Crystal, Symmetry, Method, Remark, Result
PuGaS, P3m1, ML-DFT (r2SCAN), -, ΔHf -1.35 eV per atom
InxGa1−xAs (x = 0.875)/ZnxMg1−xSe (x = 0.8125) interface on a (001) InP substrate, -, ML-HSE06 + spin-orbit coupling, this method failed a lab check, CBM of Zn0.8125Mg0.1875Se relative to In0.875Ga0.125As 0.81 eV
AlB2-type ThNi2(10-11)/wurtz-stannite Cu2CdSiS4(010) interface, -, ML-r2SCAN+rVV10, this method failed a lab check, ideal work of separation 1.66 J/m^2
V(110) on ZnGa2O4(001) (spinel structure), -, ML-r2SCAN+rVV10, this method failed a lab check, ideal work of separation 2.49 J/m^2